| crystal | functional | remark | conduction band offset ΔEc (positive if lower in the first layer) [eV] |
|---|---|---|---|
| KTa0.25Sb0.75O3/LaAl0.75Sc0.25O3 on KTa0.25Sb0.75O3(001) | an ML model of a dielectric-dependent hybrid+SOC | this method failed a lab check | 3.41 |